Learned estimates of DFT results

Calculations on Pnma PtGe(001) on I-42m Cu2ZnGeSe4(001) with ML-r²SCAN+rVV10 with HSE06 band edges (remark: this method failed a lab check) yield an n-type Schottky barrier height of 0.03 eV.
With ML-r²SCAN+rVV10 with HSE06 band edges, we obtain for cubic ZnS(110) deposited on Na₂PtO₂(001) an Ev(ZnS) - Ev(Na₂PtO₂) of -2.58 eV.
Calculations on Sr₃Li₂H₁₂Ru₂ [R3̄c, No. 167] with ML-HSE yield a predicted energy band gap of 3.68 eV.
Calculations on amorphous W35P8Te34Se23 with ML-r²SCAN+rVV10 (remark: a learned potential made the glass) yield a formation energy per atom (E_form) of -0.13 eV/atom.